Approximate values from a learned model for known or invented materials (not simulated directly).

When Cl12 Co1 Gd7 [P1] (at a temperature of 300 K) is calculated with ML-r²SCAN+rVV10, the isotopically pure lattice thermal conductivity is 1.13 W/(m K).